{"formula": "HfZrO4(001) [P-1] [baddeleyite (001)] with a TiIr3(100) [Pm-3m] overlayer", "xc": "ML-r2SCAN+rVV10 with HSE06 band edges", "remark": "this method failed a lab check", "electron barrier [eV]": 1.53}
{"formula": "Ti5Al8B26", "sg": "No. 47", "case": "one aluminum and one boron atom with their lattice sites swapped, charge: 0", "xc": "ML-r2SCAN", "energy to exchange two nearby atoms [eV]": 2.79}
{"formula": "Cs3SrBiZrTe3", "sg": "No. 4", "xc": "ML-r2SCAN", "electronic permittivity by r2SCAN": 4.69}
{"formula": "SrTiO3(100) [Pm-3m]/Se(10-10) [P3_121] interface", "xc": "ML-r2SCAN+rVV10 with HSE06 band edges", "valence offset (film less substrate) [eV]": -1.21}
{"formula": "CuGeF6", "sg": "No. 139", "xc": "ML-r2SCAN", "mean electron mass [m_e]": 3.7}
{"formula": "Ta2AgBr8", "sg": "No. 12", "xc": "ML-r2SCAN+rVV10", "plasma frequency [eV]": 1.13}
{"formula": "VIrSn", "sg": "No. 216", "case": "(110) surface", "xc": "ML-r2SCAN", "surface energy [J/m2]": 2.01}
{"formula": "Ba2ZnAs2", "sg": "No. 72", "xc": "ML-r2SCAN", "electronic permittivity": 9.0}
{"formula": "In0.8125Al0.125Ga0.0625As–InSb heterointerface, pseudomorphic on InAs(001)", "xc": "ML-HSE06 + spin-orbit coupling", "remark": "this method failed a lab check", "hole barrier from the first layer into the second [eV]": -0.94}
{"formula": "Li5AlO4", "sg": "Pbca", "case": "Fe on Li's site, in the growth that favours it most", "xc": "ML-r2SCAN with HSE06 band edges", "remark": "further charges may be stable", "formation energy with Fermi level in mid gap [eV]": 1.26}
{"formula": "BaAg2ZrO4", "sg": "P21/c", "xc": "ML-r2SCAN and r2SCAN+rVV10", "electronic permittivity": 4.83}
{"formula": "Ca2MgZn2BPt3", "sg": "R-3m", "xc": "ML-r2SCAN", "shear modulus [GPa]": 29.9}